Crystal  Space group  Method  Remark  Estimated onset above band gap [eV]
RbKNiF4  I4mm  ML-r2SCAN shifted to the HSE06 gap  -  0.15
Cs2Cd3F8  No. 12  ML-r2SCAN+rVV10 shifted to the HSE06 gap  -  0.76
C11H9FO4  No. 4  ML-r2SCAN+rVV10 shifted to the HSE06 gap  -  0.04
SbSiF6  No. 2  ML-r2SCAN shifted to the HSE06 gap  -  0.15
InNiIrO6  No. 149  ML-r2SCAN+U shifted to the HSE06 gap  -  0.10
ordered Mg0.5Zn0.5Se  No. 122  ML-r2SCAN+rVV10 shifted to the HSE06 gap  -  0.04
Li2Al2SiO6  No. 166  ML-r2SCAN+U shifted to the HSE06 gap  -  0.42
BaPt(BO3)2  No. 161  ML-r2SCAN shifted to the HSE06 gap  -  0.22
Ba14AlSi7Te14Se15  No. 4  ML-r2SCAN+rVV10 shifted to the HSE06 gap  -  0.31
CuZr2N3  No. 44  ML-r2SCAN shifted to the HSE06 gap  -  0.48
C26H20Pa4O18Tb2  No. 2  ML-r2SCAN+rVV10 shifted to the HSE06 gap  4f levels left out  0.09
CaHf4N6  No. 63  ML-r2SCAN shifted to the HSE06 gap  -  0.23